{"formula": "ordered In0.5Ga0.5S", "sg": "Pmn21", "xc": "ML-r2SCAN", "shear elastic modulus [GPa]": 20}
{"formula": "Sc2Se3", "sg": "C2/m", "case": "interstitial H, in the growth that favours it most", "xc": "ML-r2SCAN with HSE06 band edges", "remark": "further charges may be stable", "midgap formation energy [eV]": 1.4}
{"formula": "Sc2BC", "sg": "C2/m", "xc": "ML-r2SCAN+rVV10", "plasma energy ħω_p [eV]": 2.9}
{"formula": "Sc2OsGa", "sg": "Fm-3m", "case": "(210) surface", "xc": "ML-r2SCAN", "workfunction [eV]": 3.6}